Crystal, Symmetry, Theory, Im ε_inter at ħω = 1.5 eV
NbWGe₄ (niobium tungsten germanide), C2/m, ML-r2SCAN meta-GGA, 21.7
In₂SnN (indium tin nitride), R-3m, ML-r2SCAN meta-GGA, 26.9